Surrogate-model predictions

monoclinic HfO2 [P21/c], O interstitial beside Lu in place of one Hf atom by ML-predicted HSE06 (remark: shallow levels aren't counted) => thermodynamic -1/-3 level above the valence band 2.7 eV
HfZrO4 [Pc], complex of one As atom in place of a host Zr atom and a vacant Hf site at nearest-neighbour separation, an ordered alloy by estimated HSE06 (remark: shallow levels aren't counted) => ε(+1/0) above the valence band maximum 1.4 eV
α-Al2O3 [R-3c], Ta_Al substitutional defect and S on the O sublattice side by side by ML-HSE06 (remark: shallow levels aren't counted) => transition level for 0/-1 relative to the VBM 7.18 eV
4H-SiC [P63mc], first-neighbour pair formed by F on the C sublattice and B on the C sublattice by surrogate HSE06 (remark: shallow levels aren't counted) => E(+2/0) − E_VBM 1.41 eV
wurtzite AlN [P63mc], Mg_Al-N_i complex by ML-estimated HSE06 (remark: shallow levels aren't counted) => transition level above valence band (0/-1) 2.86 eV
monoclinic ZrO2, Sr on Zr's site next to W on Zr's site by ML-predicted HSE06 (remark: shallow levels aren't counted) => transition level above valence band (+3/+2) 0.27 eV
diamond, nearest-neighbour configuration of Al on the C sublattice and a single In atom replacing C by ML-HSE06 (remark: shallow levels aren't counted) => +1/0 thermodynamic level (from VBM) 0.79 eV
hexagonal GaN, Li at a site normally held by Ga immediately neighbouring Sn occupying one Ga site by estimated HSE06 (remark: shallow levels aren't counted) => energy of the 0/-1 transition above the valence band top 0.79 eV
beta-Si3N4, one Si atom in an interstitial position with the Mn_i defect as its nearest neighbour by ML-predicted HSE06 (remark: shallow levels aren't counted) => ε(+3/+2) − E_V 1.02 eV